ML-r²SCAN+rVV10 gives amorphous C93Si7 at 2.062 g/cm³ (remark: a learned potential made the glass) a formation energy per atom (E_form) of 0.57 eV/atom.
ML-r²SCAN+rVV10 gives amorphous Sn₀.₇₅Zr₀.₂₅O₂ (remark: a learned potential made the glass) a formation energy per atom (E_form) of -2.21 eV/atom.
ML-r²SCAN+rVV10 gives amorphous Hf60Ti32Zr8 oxide (remark: a learned potential made the glass) a formation energy per atom (E_form) of -3.60 eV/atom.
ML-r²SCAN+rVV10 gives amorphous Si₀.₅₃Al₀.₄₇OxNy (N/(N+O) = 0.11) (remark: a learned potential made the glass) a formation energy per atom (E_form) of -2.81 eV/atom.
ML-r²SCAN+rVV10 predicts that amorphous Sn76Ge20Ga4 oxide (remark: a learned potential made the glass) has a formation energy per atom (E_form) of -1.71 eV/atom.
ML-r²SCAN+rVV10 predicts that amorphous Al₀.₆₄Si₀.₃₆OxNy (N/(N+O) = 0.53) (remark: a learned potential made the glass) has a formation energy per atom (E_form) of -2.07 eV/atom.
ML-r²SCAN+rVV10 gives amorphous Si₀.₅₇Al₀.₃Y₀.₁₃OxNy (N/(N+O) = 0.32) (remark: a learned potential made the glass) a formation energy per atom (E_form) of -2.49 eV/atom.
ML-r²SCAN+rVV10 gives amorphous Si₀.₅₉Ti₀.₄₁O₂ (remark: a learned potential made the glass) a formation energy per atom (E_form) of -3.07 eV/atom.
ML-r²SCAN+rVV10 predicts that amorphous Si32Al27B22P19 oxide (remark: a learned potential made the glass) has a formation energy per atom (E_form) of -2.80 eV/atom.
ML-r²SCAN+rVV10 predicts that amorphous Hf₀.₉₁W₀.₀₉OxNy (N/(N+O) = 0.25) (remark: a learned potential made the glass) has a formation energy per atom (E_form) of -3.06 eV/atom.
ML-r²SCAN+rVV10 gives amorphous As₂₉S₃₀Se₁₆Te₂₅ (remark: a learned potential made the glass) a formation energy per atom (E_form) of 0.02 eV/atom.
ML-r²SCAN+rVV10 gives amorphous Ta₂O₅-TiO₂-ZrO₂ (39.2 mol% TiO₂ and 21 mol% ZrO₂, balance Ta₂O₅) (remark: a learned potential made the glass) a formation energy per atom (E_form) of -3.18 eV/atom.
ML-r²SCAN+rVV10 predicts that amorphous B58Sr22Al20 oxide (remark: a learned potential made the glass) has a formation energy per atom (E_form) of -2.90 eV/atom.
ML-r²SCAN+rVV10 gives amorphous In19Ge16P65 (remark: a learned potential made the glass) a formation energy per atom (E_form) of -0.24 eV/atom.
ML-r²SCAN+rVV10 gives amorphous Si₀.₅₄B₀.₂₆Ca₀.₁₃Ta₀.₀₇OxNy (N/(N+O) = 0.6) (remark: a learned potential made the glass) a formation energy per atom (E_form) of -1.80 eV/atom.
ML-r²SCAN+rVV10 predicts that amorphous Pb₀.₅₅Mg₀.₄₅O (remark: a learned potential made the glass) has a formation energy per atom (E_form) of -1.89 eV/atom.
ML-r²SCAN+rVV10 predicts that amorphous C₂₇Cu₄H₁₇Si₅₂ (density 2.048 g/cm³) (remark: a learned potential made the glass) has a formation energy per atom (E_form) of 0.22 eV/atom.
ML-r²SCAN+rVV10 gives amorphous Si₀.₅₃B₀.₃₁N₀.₁₆ (density 2.343 g/cm³) (remark: a learned potential made the glass) a formation energy per atom (E_form) of -0.02 eV/atom.
ML-r²SCAN+rVV10 predicts that amorphous N45Si44Hf11 oxide (remark: a learned potential made the glass) has a formation energy per atom (E_form) of -2.36 eV/atom.
ML-r²SCAN+rVV10 predicts that amorphous Si34Ge25Se41 (remark: a learned potential made the glass) has a formation energy per atom (E_form) of -0.11 eV/atom.
ML-r²SCAN+rVV10 gives amorphous Ta₂O₅-Ga₂O₃-GeO₂-SiO₂ (26 mol% GeO₂, 21.4 mol% SiO₂ and 13.7 mol% Ga₂O₃, balance Ta₂O₅) (remark: a learned potential made the glass) a formation energy per atom (E_form) of -2.65 eV/atom.
ML-r²SCAN+rVV10 predicts that amorphous Ga₉Sb₄₆Te₄₅ (remark: a learned potential made the glass) has a formation energy per atom (E_form) of -0.02 eV/atom.
ML-DFT (r2SCAN) predicts that amorphous B₁₅Ni₈₅ (remark: a learned potential made the glass) has a formation energy per atom (E_form) of 0.02 eV/atom.
ML-r²SCAN+rVV10 gives amorphous HfO₂-Nb₂O₅-La₂O₃-Y₂O₃ (11.5 mol% Nb₂O₅, 9 mol% La₂O₃ and 7.7 mol% Y₂O₃, balance HfO₂) (remark: a learned potential made the glass) a formation energy per atom (E_form) of -3.62 eV/atom.
ML-r²SCAN+rVV10 predicts that amorphous Al₂O₃-doped MgO (17.6 mol% Al₂O₃) (remark: a learned potential made the glass) has a formation energy per atom (E_form) of -2.99 eV/atom.
ML-r²SCAN+rVV10 gives amorphous Cr54Nb46 oxide (remark: a learned potential made the glass) a formation energy per atom (E_form) of -2.47 eV/atom.
ML-r²SCAN+rVV10 predicts that amorphous In₀.₅₃Ga₀.₃₃Zn₀.₁₄O₁.₄₃ (remark: a learned potential made the glass) has a formation energy per atom (E_form) of -1.83 eV/atom.
ML-r²SCAN+rVV10 predicts that amorphous Si₀.₉₁Al₀.₀₉OxNy (N/(N+O) = 0.2) (remark: a learned potential made the glass) has a formation energy per atom (E_form) of -2.52 eV/atom.
ML-DFT (r2SCAN) gives amorphous Co54B39Ta7 (remark: a learned potential made the glass) a formation energy per atom (E_form) of -0.10 eV/atom.
ML-r²SCAN+rVV10 gives amorphous Al64Si36 oxynitride with 14% N (remark: a learned potential made the glass) a formation energy per atom (E_form) of -2.80 eV/atom.
ML-r²SCAN+rVV10 predicts that amorphous Zn83Ga17 oxide (remark: a learned potential made the glass) has a formation energy per atom (E_form) of -1.62 eV/atom.
ML-r²SCAN+rVV10 predicts that amorphous Ge₁₄Sb₄Se₈₂ (remark: a learned potential made the glass) has a formation energy per atom (E_form) of -0.06 eV/atom.